Values estimated by a neural network for materials that may not exist

Zn2CrO2(PO4) (space group C2/m), (20-1) surface, from the bulk band edges
functional: ML-r²SCAN
ionization potential (IP): 6.67 eV

UTiGaSn2Cl6 (space group P-3m1, No. 164), (0001) slab, from the bulk band edges
functional: ML-r2SCAN+U+rVV10
ionization potential (IP): 4.83 eV

Ba3Ga3N5 (space group C2/c, No. 15), (001) slab, from the bulk band edges
functional: ML-HSE06
ionization potential (IP): 2.39 eV

AlIn3B2O9 (space group P212121, No. 19), (101) slab, from the bulk band edges
functional: ML-r²SCAN
ionization potential (IP): 7.21 eV

Ca2InGaO5 (space group Ima2, No. 46), (011) slab, from the bulk band edges
functional: ML-HSE06
ionization potential (IP): 5.20 eV

Zn5O6 (space group C2/m, No. 12), (131) slab, from the bulk band edges
functional: ML-r²SCAN
ionization potential (IP): 5.57 eV

GaHfF7 (space group Pmna, No. 53), (130) slab, from the bulk band edges
functional: ML-r²SCAN
ionization potential (IP): 11.28 eV

Rb3HfBiH9Rh3 (space group Cc, No. 9), (11-1) slab, from the bulk band edges
functional: ML-HSE06
ionization potential (IP): 3.63 eV